| Crystal | Space group | Case | Functional | Remark | Result |
|---|---|---|---|---|---|
| MoRh3 on top of CdZnTe2(110) | - | - | ML-r2SCAN with HSE06 band edges | this method failed a lab check | n-type barrier height 0.54 eV |
| Hf4CoBi2 | I4/mcm | - | ML-r²SCAN | - | bulk elastic modulus 88 GPa |
| a-Te0.82Si0.14Ga0.04O1.98 | - | - | ML-r²SCAN | a learned potential made the glass | εs 18.5 |
| Si3N4 | I-43d, #220 | at 300 K | ML-r²SCAN | - | phonon thermal conductivity of the isotopically pure crystal 188 W/(m K) |
| Hf5S4 | I4/mcm, #140 | pair of Hf_S and S_Hf antisite defects, charge: 0 | ML-r²SCAN | - | antisite pair formation energy (nearby sites) 4.68 eV |
| Sr2Ge(010) covered by NbAs(101), coincidence cell 2 | - | - | ML-r2SCAN+rVV10 | this method failed a lab check | work of separation 1.87 J/m2 |
| ZnInScO4 | Cmcm | Sc and Zn on each other's sites, charge: 0 | ML-r²SCAN | - | antisite pair formation energy (nearby sites) 0.69 eV |
| TaBO4(100)/AlGa3N4(010) [wurtzite (11-20)] | - | - | ML-r2SCAN+rVV10 with HSE06 band edges | - | ΔEv (TaBO4 relative to AlGa3N4) -1.67 eV |
| SrLa3Al6Th4Si6O10 | R3m, #160 | (11-20) slab | ML-r²SCAN | - | surface energy 1.09 J/m2 |
| Ba3Sr3Mg8Au16O6 | R3m, #160 | - | ML-r²SCAN | - | E_form -1.31 eV per atom |
| Y3Ir2Cu2Si4 | Immm, #71 | - | ML-r²SCAN | - | modulus of rigidity 84 GPa |
| Gd2SiO5 | Pnma, #62 | - | ML-r²SCAN | - | static dielectric constant ε0 13.0 |
| Bi2Ge4Se7 | Cm, #8 | - | ML-r2SCANh | - | predicted bandgap 0.90 eV |
| Sr3CdPdO6 | R-3c, #167 | - | ML-r²SCAN | - | electron band mass 5.1 m0 |
| CoPtGa2O6 | Pna21, #33 | - | ML-r2SCAN+U | without LO-TO splitting | highest-frequency Γ mode without LO–TO splitting 733 cm-1 |
| AlAsO4 | I41/amd, #141 | V_{O}⁰, O-rich | ML-r2SCAN0 | - | formation energy 2.54 eV |
| a-As16Ge43Sb7Se34 | - | - | ML-HSE06 | a learned potential made the glass | predicted E_gap (excl. tail states) 1.57 eV |
| a-As8Ge52S40 | - | - | ML-r²SCAN | a learned potential made the glass | εs 19.2 |
| HgZn2Se3 | Cc, #9 | N_{Se} | ML-HSE06 | further charges may be stable | (-/0) defect level above the top of the valence band 0.02 eV |
| GaN(11−20)–W(110) interface | - | - | ML-r2SCAN+rVV10 with HSE06 band edges | - | n-type barrier height 0.98 eV |
| a-B4Se96 | - | - | ML-r²SCAN | a learned potential made the glass | εs 8.0 |
| Ga4GeMo5As7 | C2/c | (11-1) surface | ML-r²SCAN | - | electron work function 4.63 eV |
| Pb(111)/1L MoSi2N4 | - | - | ML-r2SCAN+rVV10 with HSE06 band edges | this method failed a lab check | n-type barrier height 0.11 eV |
| Na2Tl3Hg5F5 | Amm2, #38 | - | ML-HSE06 | - | predicted bandgap 0.00 eV |